About these data: all values are estimated by a machine-learned model of the named method and are neither calculated nor measured. Some random noise has been added.

The value we adopt for the ML-estimated HSE06 defect binding energy (pair and separate parts all uncharged, positive means bound) of the 1NN complex of a single B interstitial with substitutional P on the Ge site in SiGe, ordered as zinc blende (the real alloy is random) is 1.73 eV.
Within ML-estimated r2SCAN, the dopant segregation energy for the Mo/Si(111) heterointerface hosting a single O interstitial (remark: an idealized interface) comes to about -0.37 eV.
The predicted minimum segregation energy (interface minus semiconductor interior, at the most favourable site) for an interface between Zr5Te4 and Si(110) containing Al at a site normally held by Si (remark: an idealized interface), using ML-estimated r2SCAN, is about -1.8 eV.
[ML-estimated HSE06] The neutral-interstitial binding energy for an extra S atom between lattice sites held at a complex of one vacancy and one In on adjoining lattice sites in Ge (Fd-3m) is 3.0 eV.
Note that the ML-estimated r2SCAN+rVV10 impurity-modified work of separation for Pt(001) on ZnO(10-10) (wurtzite structure) with F at 1/3 monolayer coverage trapped beneath the film (remark: this method failed a lab check: a work of adhesion's change between two substrates) is 0.93 J/m2.
Here the separation energy per unit area (after relaxation, impurity kept on the side that minimizes the energy) for a layer of Ir(111) on a substrate of RuB2(110) (ruthenium diboride structure) with B at a coverage of 1/3 ML sandwiched between them (remark: this method has passed no lab check, and failed one on pairs that react) is given by ML-estimated r2SCAN+rVV10 as about 3.46 J/m².
At the ML-estimated r2SCAN level, the dopant segregation energy for interstitial Cl in the interfacial region of MoNi4/Ge(001) (remark: an idealized interface) is about -2.3 eV.
